# Values estimated by a neural network

Crystal  Symmetry  Case  Theory  Heat of solution ΔH_sol from the pure element [eV]
La  P63/mmc  dilute Ca solute  ML-DFT (r2SCAN)  0.2
Fe  Pm-3n  dilute As solute  ML-DFT (r2SCAN)  -0.1
Sc  P6₃/mmc  dilute Ir dopant  ML-DFT (r2SCAN)  -1.4
body-centered cubic Ta  -  dilute Mn dopant  ML-DFT (r2SCAN)  0.3